Surrogate-model predictions for real and hypothetical materials (not calculations)

| formula | symmetry | case | method | activation barrier for hopping [eV] |
|---|---|---|---|---|
| YCo(CN)6 (yttrium hexacyanocobaltate) | P63/mmc | V_N migration, ion charge: -3, path: the easiest | ML-HSE06 on a learned potential's paths | 1.1 |
| Ni3N (nickel nitride) | P6322 | N_i diffusion, path: the easiest | ML-r²SCAN on a learned potential's paths | 1.5 |
| NiSe | Fm-3m | Se migration by the vacancy mechanism, charge: -2, path: the easiest | ML-HSE06 on a learned potential's paths | 1.5 |
| cubic thallium sesquioxide | - | V_O migration, ion charge: -2, path: the easiest | ML-HSE06 on a learned potential's paths | 0.6 |
| RaCu2O4 | Cmmm | V_Cu migration, ion charge: 2, path: the easiest | ML-HSE06 on a learned potential's paths | 1.5 |
| Mg2V3O9 | P21 | Vac_Mg migration, ion charge: 2, path: the easiest | ML-HSE06 on a learned potential's paths | 1.1 |
| Ti6PtC4 | Cmcm | Pt_i diffusion, path: the easiest | ML-r²SCAN on a learned potential's paths | 1.2 |
| SrLuYO4 | P-6 | Lu migration by the vacancy mechanism, charge: 2, path: the easiest | ML-HSE06 on a learned potential's paths | 2.2 |
| TlYCdTe3 | Cmcm | Te migration by the vacancy mechanism, charge: -2, path: the easiest | ML-r²SCAN+rVV10 on a learned potential's paths | 1.1 |
| CaTe2 | I4/mcm | V_Ca migration, ion charge: 2, path: the easiest | ML-r²SCAN+rVV10 on a learned potential's paths | 0.9 |
| C5A3 (pentacalcium trialuminate) | - | V_O migration, ion charge: -2, path: the easiest | ML-HSE06 on a learned potential's paths | 0.8 |
| AcAgCeS3 | Cmcm | V_Ag migration, ion charge: 1, path: the easiest | ML-r²SCAN on a learned potential's paths | 1.1 |
| BeSe (beryllium selenide) | F-43m | Se_i diffusion, path: the easiest | ML-r²SCAN+rVV10 on a learned potential's paths | 0.3 |
| K3SrCaY3Mn4O16 | P21 | V_Mn migration, ion charge: 2, path: the easiest | ML-HSE06 on a learned potential's paths | 2.4 |
| Ba2Ti6SiGe8 | I4/mcm | Ge migration by the interstitial mechanism, path: the easiest | ML-r²SCAN on a learned potential's paths | 0.5 |
| Ga8ErAs7 | F-43m | Ga migration by the interstitial mechanism, path: the easiest | ML-r²SCAN+rVV10 on a learned potential's paths | 0.6 |
| Y2MnNiAl4 | Amm2 | Ni_i diffusion, path: the easiest | ML-r²SCAN on a learned potential's paths | 1.0 |
| Ba2PbUO6 | Fm-3m | O migration by the vacancy mechanism, charge: -2, path: the easiest | ML-r²SCAN on a learned potential's paths | 0.7 |
| NaB | Pnma | V_B migration, path: the easiest | ML-r²SCAN on a learned potential's paths | 1.4 |
| AgBiO2 | R-3m | V_Ag migration, ion charge: 1, path: the easiest | ML-HSE06 on a learned potential's paths | 0.6 |
| TiB | Cmcm | B migration by the vacancy mechanism, path: the easiest | ML-r²SCAN on a learned potential's paths | 1.5 |
| K2AgBiCl6 | Fm-3m | Cl_i diffusion, ion charge: -1, path: the easiest | ML-HSE06 on a learned potential's paths | 0.3 |
| Sr2CeCu2Se5 | C2/m | V_Se migration, ion charge: -2, path: the easiest | ML-HSE06 on a learned potential's paths | 0.9 |
| Y3Sc3Te4As | Cmcm | Te_i diffusion, path: the easiest | ML-r²SCAN on a learned potential's paths | 0.8 |